Estimates for ideal, clean interfaces

1. R-3m Pt2Te3(0001)/Pnma TaVO5(010) interface: ML-estimated r²SCAN+rVV10 (remark: this method failed a lab check: work of separation) work of separation W_sep 0.28 J/m2
2. Pmn2_1 WTe2(001)/Cmcm TaB(010) interface: ML-estimated r²SCAN+rVV10 work of separation W_sep 2.09 J/m2
3. I4/mmm MoSi2(101) on I4/mcm Co2B(211): ML-estimated r²SCAN+rVV10 work of separation W_sep 4.25 J/m2
4. I41md NbP(001) on I41/a SrZnF4(001): ML-estimated r²SCAN+rVV10 (remark: this method failed a lab check: work of separation) work of separation W_sep 1.39 J/m2
5. Pnma SrSnO3(010)/F-43m ZnSe(110) interface: ML-estimated r²SCAN+rVV10 work of separation W_sep 0.97 J/m2
6. Pnnm FeSe2(101)/C2/m Al2O3(100) interface: ML-estimated r²SCAN+rVV10 work of separation W_sep 0.36 J/m2
7. Ag(001) coating on TaN-terminated ε-TaN-structured TaN(11−21): ML-estimated r²SCAN+rVV10 (remark: this method has passed no lab check, and failed one on pairs that react) work of separation W_sep 2 J/m2
8. C2 Ni5Ge3(110) on P4/mmm TiAlN2(001) [rock salt (100)]: ML-estimated r²SCAN+rVV10 work of separation W_sep 2.62 J/m2
9. Pm-3m NiAl(110)/I4/mmm La2BiO2(101) interface: ML-estimated r²SCAN+rVV10 work of separation W_sep 1.57 J/m2
10. R-3c Ni3C(11-23)/Cmcm ZrSi2(021) interface: ML-estimated r²SCAN+rVV10 work of separation W_sep 4.06 J/m2
11. I4/mcm Zr2Ni(110)/F-43m CdTe(111)B interface: ML-estimated r²SCAN+rVV10 (remark: this method failed a lab check: work of separation) work of separation W_sep 2.33 J/m2
12. Pm-3n Nb3Sn(110)/P-31m Ta2N(10-10) interface: ML-estimated r²SCAN+rVV10 work of separation W_sep 4.97 J/m2